# Learned estimates of DFT results for materials that may not exist

ML-DFT (r2SCAN) gives Sr3WO5Cl2 (space group Cmcm) an optical dielectric constant of 3.12.
ML-DD-RSH-CAM gives Cl on S's site in RbAgS4 (space group P212121) (remark: further charges may be stable) an E(-1/0) - E_VBM of 1.45 eV.
ML-r2SCAN with hybrid band edges gives the silicon/Al0.6Zr0.4O1.7 interface (remark: a learned potential made the glass; this method failed a lab check) a conduction band offset ΔEc (positive if lower in Si) of 1.43 eV.
an ML model of a dielectric-dependent hybrid+SOC gives the interface of lead titanate with BaGe0.75Hf0.25O3 grown on CaHfO3(001) (remark: this method failed a lab check) a valence band offset ΔEv (positive if lower in BaHf0.25Ge0.75O3) of 1.25 eV.
ML-r2SCAN+rVV10 gives TbLaAl4(10-12) (space group P6/mmm) a work function φ of 3.66 eV.
ML-BEEF-vdW, on RPBE's structures gives the (001) surface of tungsten phosphide (WP) (space group P4/nmm) a BEEF-vdW oxygen adsorption energy E_ads of -0.18 eV.
ML-DFT (r2SCAN) gives Zr2(CN2)N2 (space group P21/c) a modulus of elasticity in shear of 58 GPa.
ML-DFT (r2SCAN) predicts that Rh2BeGe (space group Fm-3m) has a bulk resistivity at room temperature of 8.5 μΩ-cm.
ML-r2SCAN+rVV10 predicts that Li2Ti2InFeSi2Ag (space group Pmn21) has a modulus of elasticity in shear of 57 GPa.
ML-DFT (r2SCAN) predicts that HfNi15Ge4 (space group P4/mmm) has a B0 of 213 GPa.
ML-r2SCAN+rVV10 with HSE06 band edges predicts that I41md NbAs(101) on R-3m Bi2Se3(0001) (remark: this method failed a lab check) has an electron Schottky barrier of -0.61 eV.
ML-r2SCAN on a learned potential's paths gives silver vacancy hopping in Y2Zn3Si2Ag4S12 (space group Pmn21) (ion charge: 1, path: the easiest) a barrier height for migration of 0.55 eV.